## BaMgSnS4 (Fdd2)
ML-r2SCAN+rVV10 results
effective mass of electrons: 0.92 m_0

## CsNaGa2H8 (R-3m)
ML-DFT-r2SCAN results
hole eff. mass: 2.32 m_0

## interface of BaHf0.5Sn0.5O3 with La0.5Bi0.5InO3 on BaHf0.5Sn0.5O3(001)
an ML model of a dielectric-dependent hybrid with spin–orbit coupling results
remark: this method failed a lab check
conduction band step from BaHf0.5Sn0.5O3 to La0.5Bi0.5InO3: -1.41 eV

## Al0.625Ga0.375P/In0.25Al0.75As0.4375P0.5625 on GaAs(110)
ML-HSE06 with spin–orbit coupling results
remark: this method failed a lab check
valence band step from In0.25Al0.75As0.4375P0.5625 to Al0.625Ga0.375P: -0.05 eV

## melt-quenched amorphous arsenic-antimony-selenium (12 at.% As, 24 at.% Sb and 64 at.% Se)
ML-r2SCAN+D3 results
remark: a learned potential made the glass
formation energy per atom (ΔE_f): -0.10 eV/atom

## BaAgB3O6 (C222_1), (150) slab, from the bulk band edges
ML-DFT-HSE06 results
valence band maximum below the vacuum level: 6.34 eV

## LaOs2 on GaN(10-10)
ML-r2SCAN with HSE06 band edges results
remark: this method failed a lab check
Schottky barrier Φ_n: 1.12 eV

## amorphous Al47Si47B6 oxide
ML-r2SCAN with HSE06's shift results
remark: a learned potential made the glass; this method failed a lab check
estimated optical band gap (Tauc): 6.38 eV

## NiZn contact on AlN(0001)
ML-DFT-r2SCAN results
interfacial energy per unit area (γ_int): 1.95 J/m²

## Sr2Pd3O8 (R-3m), substitutional carbon on the oxygen site (C_O)
ML-r2SCAN with HSE06 band edges results
remark: further charges may be stable
trap level E_t − E_v (-/0): 1.71 eV

## TlCuPS3 (P2_1/c)
ML-DFT-r2SCAN results
shear modulus of elasticity: 9.7 GPa

## HfAg3Te4Au5 (P1)
ML-r2SCAN+rVV10 results
incompressibility: 59 GPa

## NaAsGeS3 (P2_1/m), missing arsenic atom (v_As), in the growth environment that most promotes this defect
ML-r2SCAN with HSE06 band edges results
remark: further charges may be stable
defect formation enthalpy with the Fermi energy at midgap: 0.63 eV

## Hf2TaAuGa2 (P6_3/mmc)
ML-DFT-r2SCAN results
bulk resistivity at room temperature: 47 micro-ohm cm

## MnMoSe2Cl6O2F8 (Cm)
ML-r2SCAN+rVV10 results
E_f: -1.68 eV/atom

## Ba2Ca7Sc4O15 (C2)
ML-DFT-r2SCAN results
effective mass of electrons: 1.12 m_0

## Ti30Nb3Ga3Cu21W7 (Cmc2_1)
ML-DFT-r2SCAN results
estimated E_gap: 0.00 eV

## BiGaTe (P3m1)
ML-DFT-r2SCAN results
E_f: -0.21 eV/atom

## Y in Ag at 550 K
ML-DFT-r2SCAN results
Gibbs free energy of grain boundary segregation: -0.42 eV

## BaNb4O11 (P6_322)
ML-DFT-HSE06 results
estimated E_gap: 4.16 eV

## LiHf2Cu2 (P4/mbm)
ML-DFT-r2SCAN results
estimated E_gap: 0.00 eV

## Hf2SbO6F (Imma)
ML-HSE06 with spin-orbit coupling where it matters, over all directions results
effective mass of electrons: 0.51 m_0

## SrNi2F8 (C2), (010) surface
ML-r2SCAN+U results
surface energy per unit area: 0.45 J/m²

## melt-quenched amorphous germanium-silicon-antimony-selenium (13 at.% Ge, 21 at.% Si, 11 at.% Sb and 55 at.% Se)
ML-r2SCAN+rVV10 results
remark: a learned potential made the glass
density: 4.03 g cm⁻³

## Sc2InSiSe2S4 (P-1)
ML-DFT-r2SCAN results
E_f: -1.36 eV/atom

## AuAlSeS (I212121), (110) surface
ML-DFT-r2SCAN results
valence band maximum below the vacuum level: 6.17 eV

## SrHf7O15 (P-1)
ML-DFT-r2SCAN results
effective mass of electrons: 3.5 m_0

## cuprite Cu2O(110) with a β-Co(111) overlayer
ML-r2SCAN+rVV10 with HSE06 band edges results
remark: this method failed a lab check
Schottky barrier Φ_n: 0.94 eV

## SrAl2As2 (P6_3/mmc)
ML-HSEsol results
ε_s: 13.5

## Ta3AlFeCoPdRu (Pmm2)
ML-DFT-r2SCAN results
E_f: -0.34 eV/atom

## YbBi2O4I (P4/mmm)
ML-DFT-r2SCAN results
remark: without LO-TO splitting
ω_max(Γ): 531 cm-1

## beta-strontium imide, substitutional yttrium on the strontium site (Y_Sr)
ML-r2SCAN with HSE06 band edges results
remark: further charges may be stable
trap level E_t − E_v (0/+): 3.13 eV